ML-r²SCAN with HSE06 band edges predicts that a LaIr₂/AlGaN₂(000-1) Schottky junction (remark: this method failed a lab check) has a ΦBn of 2.43 eV.
ML-r²SCAN with HSE06 band edges predicts that a V₂B₃/c-BN(110) Schottky junction (remark: this method failed a lab check) has a ΦBn of 3.11 eV.
ML-r²SCAN with HSE06 band edges gives a V₃Ge/InAlP₂(110) Schottky junction (remark: this method failed a lab check) a ΦBn of 0.98 eV.
ML-r²SCAN with HSE06 band edges gives CaAu5 on Ge(111) (remark: this method failed a lab check) a ΦBn of 0.55 eV.
ML-r²SCAN with HSE06 band edges gives PdGa on β-Ga2O3(100) (remark: this method failed a lab check) a ΦBn of 0.56 eV.
ML-r²SCAN with HSE06 band edges gives YIn3 on AlN(10-10) (remark: this method failed a lab check) a ΦBn of 2.30 eV.
ML-r²SCAN with HSE06 band edges gives a RuO₂/GaSb(110) Schottky junction (remark: this method failed a lab check) a ΦBn of 0.44 eV.
ML-r²SCAN with HSE06 band edges gives an YSe/O-terminated diamond(110) Schottky junction (remark: this method failed a lab check) a ΦBn of 3.79 eV.